CsAgH2 (I-42d) by ML-DFT-r2SCAN -> hole mass (along c) 1.21 m_e
Lu2SSe2 (Immm) by ML-r2SCAN+rVV10 -> hole mass (along c) 0.92 m_e
Na7LiTh4I21Br3 (R-3, rhombohedral) by ML-r2SCAN+rVV10 -> hole mass (along c) 3.8 m_e
CH4O2Br2 (P212121, orthorhombic) by ML-r2SCAN+rVV10 -> hole mass (along c) 4.1 m_e
K2LiGaO3 (Cmme) by ML-DFT-r2SCAN -> hole mass (along c) 4.7 m_e
SrBa2Bi2 (P-3m1, trigonal) by ML-r2SCAN+rVV10 -> hole mass (along c) 0.119 m_e
W(AsO4)2 (P-3m1, trigonal) by ML-r2SCAN+rVV10 -> hole mass (along c) 7.8 m_e
LiAgMnI4 (I-4) by ML-r2SCAN+U+rVV10 -> hole mass (along c) 2.25 m_e
Cu4ScO8 (P2/m, monoclinic) by ML-r2SCAN+U -> hole mass (along c) 4.1 m_e
KV4N7 (Pnma, orthorhombic) by ML-DFT-r2SCAN -> hole mass (along c) 5.5 m_e
YCl3 (P21/m, monoclinic) by ML-DFT-r2SCAN -> hole mass (along c) 1.68 m_e
TlCl3 (Pnma, orthorhombic) by ML-DFT-r2SCAN -> hole mass (along c) 5.7 m_e
LuNbO4 (C2/m, monoclinic) by ML-DFT-r2SCAN -> hole mass (along c) 4.0 m_e
SrCu2TlSe4 (I222) by ML-DFT-r2SCAN -> hole mass (along c) 1.26 m_e
MgCoBr4 (P1, triclinic) by ML-r2SCAN+U+rVV10 -> hole mass (along c) 4.4 m_e
C12H14N2Te6S (C2/c, monoclinic) by ML-r2SCAN+rVV10 -> hole mass (along c) 0.75 m_e